Crystal; Space group; Method; Estimated onset above band gap [eV]
LuCr2Ag5Cl14; C2; ML-r2SCAN+U+rVV10 shifted to the HSE06 gap; 0.094
Na₃KTl₂H₆; P-3m1, trigonal; ML-r2SCAN shifted to the HSE06 gap; 0.564
LuCu3S3; R-3; ML-r2SCAN shifted to the HSE06 gap; 0.317
C₆H₂O₂Cl₄; P2₁/c, monoclinic; ML-r2SCAN+rVV10 shifted to the HSE06 gap; 0.095
Rb₃LaAs₂O₆; P-3m1, trigonal; ML-r2SCAN+rVV10 shifted to the HSE06 gap; 0.161
K₆Zr₂O₇; C2/c, monoclinic; ML-r2SCAN shifted to the HSE06 gap; 0.519
Ra₂ScWO₆; R-3m, rhombohedral; ML-r2SCAN+U shifted to the HSE06 gap; 0.282
CsSeVS₃; P-1, triclinic; ML-r2SCAN+rVV10 shifted to the HSE06 gap; 0.074
H7C24BrCl16O8; P21/c; ML-r2SCAN+rVV10 shifted to the HSE06 gap; 0.132
Ac₂O₂(O₂); Immm, orthorhombic; ML-r2SCAN shifted to the HSE06 gap; 0.488
BaCaZnF₆; Imma, orthorhombic; ML-r2SCAN shifted to the HSE06 gap; 1.293
N₁₀H₂₂MgPt; P-1, triclinic; ML-r2SCAN+rVV10 shifted to the HSE06 gap; 0.133
Ga₂AlCoS₆; Ima2, orthorhombic; ML-r2SCAN shifted to the HSE06 gap; 0.182
Zr₂FeRuBi₂; I-42d, tetragonal; ML-r2SCAN shifted to the HSE06 gap; 0.367
Sr2ZnZrSe5; Cmc21; ML-r2SCAN+rVV10 shifted to the HSE06 gap; 0.323
NaK₆SbO₆; R-3m, rhombohedral; ML-r2SCAN shifted to the HSE06 gap; 0.315
TlGd(BO₃)₂; R-3, rhombohedral; ML-r2SCAN shifted to the HSE06 gap; 0.646
C₁₀H₁₂IN₃O₆S; P2₁/m, monoclinic; ML-r2SCAN+rVV10 shifted to the HSE06 gap; 0.065
CsTl₅I₂BrCl₄; Pnma, orthorhombic; ML-r2SCAN+rVV10 shifted to the HSE06 gap; 0.169
Si30H16CuCl6O2; P-1; ML-r2SCAN+rVV10 shifted to the HSE06 gap; 0.180
Sr₆La₂V₄Fe₄O₂₃; Cc, monoclinic; ML-r2SCAN+U shifted to the HSE06 gap; 0.161
AgIn₃P₂Te₂; P-4m2, tetragonal; ML-r2SCAN+rVV10 shifted to the HSE06 gap; 0.086
C4H8N3O3P; P21; ML-r2SCAN+rVV10 shifted to the HSE06 gap; 0.060
Rb₂O₂H₂SeCl₄; Cmc2₁, orthorhombic; ML-r2SCAN shifted to the HSE06 gap; 0.081